At the ML model of a learned potential level, amorphous Si-Mg-O-N (cation ratio Si:Mg = 83:17, N/(N+O) = 0.36) shows a mass density ρm of 2.65 g/cm³.